{"compound": "bilayer GePSe3", "method": "ML-r²SCAN+rVV10", "remark": "this method failed a lab check", "ideal work of separation [J/m²]": 0.267}
{"compound": "NaSbO₃–SrHfₓTi₁₋ₓO₃ (x = 0.25) heterointerface grown on SrTiO₃(001)", "method": "an ML model of a dielectric-dependent hybrid with spin–orbit coupling", "remark": "this method failed a lab check", "barrier height for holes going from NaSbO₃ to SrHf₀.₂₅Ti₀.₇₅O₃ [eV]": -0.89}
{"compound": "cubic Al₂Ni₃Rh₄O₁₂(100) surface", "space_group": "Fd3̄m", "system": "from the bulk band edges", "method": "ML-HSE06 hybrid DFT", "ionization potential (IP) [eV]": 5.94}
{"compound": "orthorhombic LaCu₂InO₅", "space_group": "Pna2₁", "method": "ML-r²SCAN+rVV10, quasi-harmonic to first order", "αV/3 at 300 K (r2SCAN) [ppm/°C]": 7.9}
{"compound": "tetragonal Ag₃₂Zr₇TiS₃₂", "space_group": "I4̄2m", "method": "ML-HSEsol", "estimated band gap [eV]": 2.11}
{"compound": "film of tetragonal Fe₂B(101) on cubic SiGe(110)", "method": "ML-r²SCAN+rVV10", "remark": "this method failed a lab check", "work of separation W_sep [J/m²]": 2.85}
{"compound": "β-Al₁.₂₅In₀.₂₅Ga₀.₅O₃–β-(AlₓGa₁₋ₓ)₂O₃ (x = 0.125) heterointerface grown on β-Al₁.₂₅Ga₀.₇₅O₃(010)", "method": "an ML model of a dielectric-dependent hybrid with spin–orbit coupling", "remark": "this method failed a lab check", "barrier height for holes going from β-Al₁.₂₅In₀.₂₅Ga₀.₅O₃ to β-Al₀.₂₅Ga₁.₇₅O₃ [eV]": -0.15}
{"compound": "orthorhombic LiLu₃Cl₄O₃", "space_group": "Pnma", "method": "ML-r2SCAN meta-GGA", "ε(0)": 9.4}
{"compound": "rhombohedral CaZrO₃(101̄4) surface", "space_group": "R3̄c", "method": "ML-r2SCAN meta-GGA", "γ_surf [J/m²]": 1.29}
{"compound": "cubic Sc₂GeS₄(111) surface", "space_group": "Fd3̄m", "method": "ML-r2SCAN meta-GGA", "ionization potential (IP) [eV]": 4.67}
{"compound": "hexagonal ClGaO₂(101̄0) surface", "space_group": "P6₃/m", "method": "ML-r2SCAN meta-GGA", "ionization potential (IP) [eV]": 7.46}
{"compound": "monoclinic InAl₂As₃", "space_group": "Cc", "system": "at 300 K", "method": "ML-r²SCAN+rVV10", "isotopically pure κph [W m⁻¹ K⁻¹]": 20.3}